# Learned estimates of DFT results for known or invented materials (not simulated directly)

When Ga₅Zn₄Sc (#12) is calculated with ML-r²SCAN, the plasma frequency is 5.84 eV.
We ran ML-r2SCAN with HSE06 band edges on a Fe substitutional on Ga in gallium phosphide (#160) (remark: further charges may be stable) and found that its ε(1+/0) − Ev is 0.08 eV.
We ran ML-r²SCAN on SnHfMo₂ (#225) and found that its predicted E_gap is 0.00 eV.
We ran ML-r²SCAN on BaTa2O6 (P63/mmc) and found that its E_form is -3.21 eV atom⁻¹.
We ran ML-r²SCAN on BiHfPa₂N₄ (#123) and found that its predicted E_gap is 0.00 eV.
We ran ML-r²SCAN on InGaP₂(110) contacted by ScPd and found that its energy per unit interface area is -0.28 J/m².
When C2/m NbTe2(20-1) on P63mc AlN(11-20) is calculated with ML-r2SCAN+rVV10 (remark: this method failed a lab check), the ideal work of separation (W_sep) is 0.43 J/m².
We ran ML-HSE06 + SOC on AlAs0.5625P0.4375/Al0.4375Ga0.5625As on GaAs(001) (remark: this method failed a lab check) and found that its band offset VBM(AlAs₀.₅₆₂₅P₀.₄₃₇₅) − VBM(Al₀.₄₃₇₅Ga₀.₅₆₂₅As) is -0.49 eV.
We ran ML-r²SCAN on ZnPt₃Ag (#139) and found that its shear elastic modulus is 60 GPa.
When IrGa (201̄) (#12) is calculated with ML-r²SCAN, the work function is 4.73 eV.
When La₆BO₆N₃ (#63) is calculated with ML-HSE, the predicted E_gap is 1.94 eV.
We ran ML-r2SCAN+rVV10 on Cu3Au(111) on C(111) (diamond structure) (remark: this method failed a lab check) and found that its separation work is 1.20 J/m².
We ran ML-r2SCAN+rVV10 on glassy Al₀.₆Si₀.₃Y₀.₁O₁.₃₅N₀.₂ (remark: a learned potential made the glass) and found that its Young's modulus of elasticity is 133 GPa.
When Cr₃Mg₂LuS₈ (#166) is calculated with ML-r2SCANh, the static dielectric constant is 10.1.
When Re(0001) deposited on Zr-terminated aluminium diboride-type ZrB₂(0001) is calculated with ML-r2SCAN+rVV10 (remark: this method failed a lab check), the separation work is 4.98 J/m².
We ran ML-r2SCAN+rVV10 on Rh₃Ag₂Cu₆Ba₆ (#119) and found that its predicted E_gap is 0.00 eV.
When HfPbSiO₅ (#55) (at 300 K) is calculated with ML-r²SCAN, the phonon thermal conductivity of the isotopically pure crystal is 1.66 W/m·K.
When a neutral O-site vacancy in aminophenazone (#4) (O-rich) is calculated with ML-r²SCAN, the ΔEf is 3.10 eV.
We ran ML-HSE on CuKS₄ (#8) and found that its E_form is -0.46 eV atom⁻¹.
When BiCrGeO5 (C2221) is calculated with ML-r2SCAN+U+rVV10, the E_form is -1.89 eV atom⁻¹.
We ran ML-r²SCAN on GaCN₂Cl (#11) (at 300 K) and found that its phonon thermal conductivity of the isotopically pure crystal is 4.7 W/m·K.
We ran ML-r²SCAN on Rh₅Bi₈ (100) (#221) and found that its γ_surf is 0.58 J/m².
When MoCuCsS₄ (#82) is calculated with ML-HSEsol (remark: without LO-TO splitting), the ω_max(Γ) is 488 cm⁻¹.
We ran ML-r²SCAN on Tb₄Mg₃Si₃B₁₂Pt₄ (#42) and found that its bulk resistivity at room temperature is 48 μΩ-cm.
When ZnTe(110) contacted by WIr is calculated with ML-r2SCAN with HSE06 band edges (remark: this method failed a lab check), the Schottky barrier Φn is 1.00 eV.
When SnAu₂SrS₄ (011) (#20) is calculated with ML-r2SCAN+rVV10, the ionisation energy is 6.04 eV.
We ran ML-r²SCAN on glassy SnO₂–Ga₂O₃–PbO (70.9 mol% SnO₂, 16.3 mol% Ga₂O₃, 12.8 mol% PbO) (remark: a learned potential made the glass) and found that its static relative permittivity εr is 14.7.
When the (001) surface of Y2SiO4Se (Pbcm) (from the bulk band edges) is calculated with ML-r²SCAN, the ionisation energy is 5.26 eV.
We ran ML-HSE06 + SOC on Cd0.0625Mg0.9375Se/In0.125Al0.3125Ga0.5625As on In0.375Ga0.625As(001) (remark: this method failed a lab check) and found that its band offset VBM(Cd₀.₀₆₂₅Mg₀.₉₃₇₅Se) − VBM(In₀.₁₂₅Al₀.₃₁₂₅Ga₀.₅₆₂₅As) is -1.66 eV.
When Zr₂Se₃ (#9) is calculated with ML-HSE, the predicted E_gap is 0.00 eV.
We ran ML-r2SCAN with HSE06 band edges on Cr on K's site in K4CrO4(NO3)2 (P21/c) (remark: further charges may be stable) and found that its ε(1+/0) − Ev is 2.98 eV.